Calculated results with some random noise added

Crystal  Space group  Case  Functional  Remark  Result
θ-Al2O3  C2/m  Ga on Al's site next to interstitial H  approximate HSE06  -  binding energy (positive if they attract) (Ga_Al(0) + H_i(-1) → Ga_Al–H_i(-1)) -0.18 eV
monoclinic ZrO2  #14  complex formed by oxygen-site nitrogen and zirconium-site tantalum  approximate HSE06  N_O–Ta_Zr(+8) may not be converged  binding energy (positive if they attract) (Fermi level at the host's own trapped hole's level) -0.57 eV
MgO  -  carbon interstitial migration, neutral charge state, unpaired electrons: 2  approximate r2SCAN  -  migration barrier (in all three dimensions) 2.78 eV
hexagonal La2O3  P-3m1  Al on La's site next to Zr on La's site  approximate HSE06  -  transition level above valence band (+1/-1) 3.99 eV
ordered Hf0.5Zr0.5O2  #7  complex formed by zirconium-site lanthanum and oxygen-site nitrogen, compositionally ordered alloy  approximate HSE06  -  binding energy (positive if they attract) (Fermi level at mid-gap) -0.13 eV
low quartz (SiO2)  -  complex formed by silicon-site hafnium and oxygen-site sulfur  approximate HSE06  Hf_Si–S_O(+3) may not be converged; the host may rearrange around Hf_Si–S_O(+2)  transition level above valence band (+3/+2) 0.93 eV
monoclinic HfO2  #14  complex formed by hafnium-site calcium and hydrogen in an interstitial position  approximate HSE06  the host may rearrange around Ca_Hf(0)  binding energy (positive if they attract) (between neutral defects) 4.57 eV
AlN  -  complex formed by aluminum-site hafnium and nitrogen-site sulfur  approximate HSE06  -  transition level above valence band (+1/0) 4.21 eV
GaAs  -  complex formed by gallium-site magnesium and arsenic-site oxygen  approximate HSE06  -  transition level below conduction band (0/-1) 0.07 eV
zinc-blende InP  F-43m  O on P's site next to a vacancy of In  approximate HSE06  O_P–v_In can rearrange into a lower defect  transition level above valence band (-1/-2) 0.63 eV
BN  #216  gold interstitial migration, zinc-blende, 1+ charge state  approximate HSE06  -  migration barrier (in all three dimensions) 3.62 eV
GaN  -  complex formed by gallium-site calcium and nitrogen-site phosphorus  approximate HSE06  Ca_Ga–P_N can rearrange into a lower defect  binding energy (positive if they attract) (Ca_Ga(0) + P_N(+1) → Ca_Ga–P_N(+1)) 1 eV